Formula  Symmetry  Theory  Cohesive energy per atom [eV/atom]
LaTi2Te  Pnma  ML-r2SCAN  4.51